Estimated by a model fitted to DFT

* Nb₂O₅(100)/Ca₃V₂O₈(100) interface: ML-estimated r²SCAN+rVV10 work per unit area to separate the interface into two free surfaces 1.04 J m-2
* Co₂Si(100)/Si₂N₂O(110) interface: ML-estimated r²SCAN+rVV10 (remark: this method failed a lab check: work of separation) work per unit area to separate the interface into two free surfaces 2.66 J m-2
* P21/m Ir4Si5(001) on Fm-3m Pt(111): ML-estimated r²SCAN+rVV10 work per unit area to separate the interface into two free surfaces 4.32 J m-2
* AlB2-type YSi₂(10-10)/ZrSi₂(010) interface: ML-estimated r²SCAN+rVV10 work per unit area to separate the interface into two free surfaces 2.79 J m-2
* Tl(0001)/Mo₂N(001) interface: ML-estimated r²SCAN+rVV10 work per unit area to separate the interface into two free surfaces 1.59 J m-2
* YbHg(100)/LaCuO₃(01-12) interface: ML-estimated r²SCAN+rVV10 work per unit area to separate the interface into two free surfaces 6.93 J m-2
* TiTc(111)/Mo(100) interface: ML-estimated r²SCAN+rVV10 work per unit area to separate the interface into two free surfaces 5.65 J m-2
* Fddd TiSi2(111) on I-4 Ti3Ge(110): ML-estimated r²SCAN+rVV10 work per unit area to separate the interface into two free surfaces 3.18 J m-2
* Pnma ZrGe(001) on Fm-3m Ir2P(110): ML-estimated r²SCAN+rVV10 work per unit area to separate the interface into two free surfaces 3.19 J m-2
* AgGaSe₂(101)/Cu₂HgSiTe₄(001) interface: ML-estimated r²SCAN+rVV10 work per unit area to separate the interface into two free surfaces 0.46 J m-2
* Ta(110)/NbP(001) interface: ML-estimated r²SCAN+rVV10 work per unit area to separate the interface into two free surfaces 4.87 J m-2
* LiO(0001)/InTaO₄(010) interface: ML-estimated r²SCAN+rVV10 work per unit area to separate the interface into two free surfaces 1.03 J m-2